Estimates from a network trained on simulations for real and hypothetical materials (not first-principles results).

Crystal & Functional & Remark & CBO (CdSe0.25Te0.75 − Hg0.4375Zn0.0625Cd0.5Te) [eV] \\
\hline
Hg0.4375Zn0.0625Cd0.5Te–CdSe0.25Te0.75 heterointerface, pseudomorphic on Zn0.0625Cd0.9375Te(110) & ML-HSE06 + SOC & this method failed a lab check & 0.2 \\